CdS/Si heterostructure, coherently strained to (001)-oriented In0.25Ga0.75As
functional: ML-HSE06+SOC
remark: this method failed a lab check
hole barrier from the first layer into the second: -1.32 eV

Al0.75Ga0.25P/GaAs0.8125P0.1875 on AlAs0.8125P0.1875(001)
functional: ML-HSE06+SOC
remark: this method failed a lab check
hole barrier from the first layer into the second: -0.72 eV

ZnxMg1−xS (x = 0.6875)/Si1−xGex (x = 0.8125) heterostructure, coherently strained to (001)-oriented Si0.625Ge0.375
functional: ML-HSE06+SOC
remark: this method failed a lab check
hole barrier from the first layer into the second: -2.19 eV

ZnxCd1−xS (x = 0.375)/Ge heterostructure, coherently strained to (001)-oriented GaAs
functional: ML-HSE06+SOC
remark: this method failed a lab check
hole barrier from the first layer into the second: -1.96 eV

AlxGa1−xAs (x = 0.1875)/GaAs heterostructure, coherently strained to (001)-oriented In0.3125Ga0.6875Sb
functional: ML-HSE06+SOC
remark: this method failed a lab check
hole barrier from the first layer into the second: -0.09 eV

ZnS0.5Te0.5/Cd0.8125Mg0.1875Se on InP(001)
functional: ML-HSE06+SOC
remark: this method failed a lab check
hole barrier from the first layer into the second: 0.54 eV

InxGa1−xSb (x = 0.5)/AlAs1−xSbx (x = 0.5) heterostructure, coherently strained to (001)-oriented InAs
functional: ML-HSE06+SOC
remark: this method failed a lab check
hole barrier from the first layer into the second: 0.80 eV

In0.375Ga0.625As/In0.9375Ga0.0625As0.1875P0.8125 on InP(001)
functional: ML-HSE06+SOC
remark: this method failed a lab check
hole barrier from the first layer into the second: 0.37 eV